Surrogate-model predictions

crystal	functional	remark	W_sep [J/m^2]
Im-3m Fe (111)/P6₃mc InN (0001)A junction	ML-r2SCAN+rVV10	this method failed a lab check: work of separation	2.52
Ia-3 Sc₂O₃ (100)/I4/mmm Ca₄Bi₂O (001) junction	ML-r2SCAN+rVV10	-	0.92
Fd-3m LaPt₂ (100)/Pnma SrRuO₃ (010) junction	ML-r2SCAN+rVV10	-	4.7
Mg (0001)/anti-rutile-structured Ti₂N (101) stack	ML-r2SCAN+rVV10	this method has passed no lab check, and failed one on pairs that react	2.07
Cu (001)/Ti-terminated 312 MAX-structured Ti₃SiC₂ (0001) stack	ML-r2SCAN+rVV10	this method has passed no lab check, and failed one on pairs that react	4.29
Al (111)/SiC (10−10) (4H type) stack	ML-r2SCAN+rVV10	this method failed its lab check	2.6
Fm-3m ThN (100)/Fm-3m CoSi₂ (110) junction	ML-r2SCAN+rVV10	-	2.7
I4/mmm Ca₄Bi₂O (001)/C2/m HgCdO₂ (100) junction	ML-r2SCAN+rVV10	-	1.15
Cmmm BiTi₈O₇ (010)/P-3m1 SrMg₂As₂ (0001) junction	ML-r2SCAN+rVV10	this method failed a lab check: work of separation	1.04
Pnnm PtGe2(110) on Fm-3m ScB12(110)	ML-r2SCAN+rVV10	-	2.61
I-42d CuInS₂ (101)/I-42d MgSiAs₂ (110) junction	ML-r2SCAN+rVV10	-	0.82
P6₃/mmc Mg (10-11)/Cmcm BaPd (111) junction	ML-r2SCAN+rVV10	-	1.47
P6₃/mmc Hf (0001)/Im-3m W (110) junction	ML-r2SCAN+rVV10	-	5.04
Rh (001)/orthorhombic perovskite-structured LaInO₃ (001) stack	ML-r2SCAN+rVV10	this method failed a lab check: a work of adhesion's change between two substrates	2.15
P-3m1 Ag₂F (10-10)/I-42m Cu₂CdGeTe₄ (110) junction	ML-r2SCAN+rVV10	this method failed a lab check: work of separation	0.97
Pm-3m Ti₃InN (100)/P-4m2 InGaP₂ (112) [zincblende (110)] junction	ML-r2SCAN+rVV10	this method failed a lab check: work of separation	2.31